crystal	functional	remark	formation energy [eV/atom]
amorphous Ta38P12Te50	ML-r²SCAN+rVV10	a learned potential made the glass	-0.29
glassy Y0.75Ti0.25Ox	ML-r²SCAN+rVV10	a learned potential made the glass	-3.74
glassy Zr-Ba-O-N (cation ratio Zr:Ba = 81:19, N/(N+O) = 0.2)	ML-r²SCAN+rVV10	a learned potential made the glass	-3.18
glassy La0.55Ti0.31Sr0.14Ox	ML-r²SCAN+rVV10	a learned potential made the glass	-3.59
amorphous Ta50Ti39La11 oxide	ML-r²SCAN+rVV10	a learned potential made the glass	-3.22
melt-quenched amorphous Co–Fe–Sc–B (67 at.% Co, 18 at.% Fe, 8 at.% Sc and 7 at.% B)	ML-r2SCAN meta-GGA	a learned potential made the glass	0.01
amorphous Au91Nb9 oxynitride with 10% N	ML-r²SCAN+rVV10	a learned potential made the glass	-0.76
glassy In0.52Y0.29Ga0.14Sn0.05Ox	ML-r²SCAN+rVV10	a learned potential made the glass	-2.39